Estimates, from a fitted model

ML-estimated highest zone-centre phonon frequency [meV]:
Al0.12Ga0.38In0.5P0.3As0.7 is 48.7
cerium tin nitride CeSnN is 62.5
AuTe2F is 29.8
cadmium arsenide Cd7As10 is 30.7
silver vanadium selenide Ag3VSe4 is 42.5
Sr2Fe0.68Ni0.32TeO6 is 94.0
Li1.6Na0.4SO4 is 152
Cd-Sn compound CdSn2 (space group No. 205) is 15.1
strontium zinc oxide Sr2ZnO4 is 77.8
GaSe0.01S0.99 is 45.2
SrGe2Br2 is 28.2
vanadium cobalt oxide V1.7Co1.3O4 is 82.9
dysprosium platinum antimonide DyPtSb is 19.9
sodium chromium oxide NaCr4O8 is 90.6
potassium tin boride KSnB2 is 132
BrGaH6O4 is 430